Estimates for ideal, clean interfaces

Calculations on the MgSb₂O₆(001)/MgTe(101̄0) interface with estimated r2SCAN+rVV10 yield an interfacial work of separation of 1.57 J/m^2.